Estimated by a model fitted to DFT

The bromine–chlorine complex (Br_C–Cl_C) in 4H-silicon carbide in P6₃mc was studied in ML-HSE06 hybrid DFT, where its E_b for (Br_C-Cl_C) (q = -2) from Br_C (q = -1) + Cl_C (q = -1) (energy cost of separating the pair) equals 0.49 eV.
Migration of the Sr_In–V_In pair in bixbyite indium oxide (-4 charge state) was studied in ML-estimated r2SCAN meta-GGA, where its migration barrier equals 2.28 eV.